Estimated by a model fitted to DFT

Fd-3m Fe3O4(111) on P63/mmc Pt2B(0001); estimated r2SCAN+rVV10; work of separation: 3.2 J/m²
P63/mmc K3Bi(10-11) on R-3m CuRhO2(01-12); estimated r2SCAN+rVV10; work of separation: 1.2 J/m²
TlInS2(0001) (P63/mmc) with a PrMg(110) (Pm-3m) overlayer; estimated r2SCAN+rVV10 (remark: this method failed a lab check: work of separation); work of separation: 0.8 J/m²
Cu2SiSe3(010) (Cc) with a MnIr(112) (P4/mmm) overlayer; estimated r2SCAN+rVV10 (remark: this method failed a lab check: work of separation); work of separation: 2.4 J/m²